Estimates, from a fitted model

Columns: ML-estimated melting temperature [K]; ML-estimated heat of formation [eV/at.]; ML-estimated hardness [gigapascals]
Ca2Pd3N5, 1300 -0.28 7.2
Cs3V2S11, 860 -0.93 1.26
NiRe, 2100 -0.04 5.3
Cs3LaSc2F12, 1100 -3.93 2.12
Eu2Sn, 1500 -0.77 1.52
CeH8O6, 600 -1.50 1.70
orthorhombic CsNdMgTe3 (space group Cmcm, no. 63), 1400 -1.42 1.48
Na3SmCl6, 860 -2.32 0.74
Mg3In, 830 -0.12 1.10
Nb3Pd, 1800 -0.18 5.7
Zn9.9813Te0.3087Co2.66, 1100 -0.13 4.39
LaZr2BiF14, 1000 -3.65 3.13
Tb2Al8Pd5, 1700 -0.86 7.2
MoRh2, 2100 -0.21 5.5
KScSe2, 1600 -1.84 1.87
triclinic Sr5Ti2N6 (space group P-1, no. 2), 1600 -1.26 6.2
tetragonal V2As (space group I4/mmm, no. 139), 2000 -0.50 6.8
Rb3CeBr6, 940 -2.12 0.59
ScI3, 1000 -1.40 1.03
TlBr3, 430 -0.58 0.394
Er0.99Sm0.01PS, 1900 -1.73 4.93
LaIn2, 1500 -0.58 2.13
LaPd2F7, 1000 -2.67 3.11
Cs2MoF6, 900 -2.94 2.08
SrZnAuF7, 910 -2.48 2.48
Rb2HfCl6, 1100 -2.30 0.79
LaDyS3, 1900 -2.40 2.93
CsAlSe2, 1100 -1.40 0.97